Q: What does ML-r²SCAN+rVV10 give for C₁₀H₁₀N₂S₆Zn (C2/c)?
A: The predicted VBM–CBM gap is 2.54 eV.

Task: estimate the ML-r2SCAN meta-GGA result for Mg₂Ge₃B₃Ir₆Au₂ (Pc).
Answer: predicted VBM–CBM gap 0.00 eV